Output of a DFT surrogate for materials that may not exist (not calculations):

Crystal & Space group & Theory & Effective mass of holes [m_e] \\
\hline
orthorhombic Fe₂OTe₅ & Cmc2₁ & ML-r²SCAN+U & 1.08 \\
monoclinic Sr₂TmPaP₄ & P2/m & ML-DFT (r2SCAN) & 0.52 \\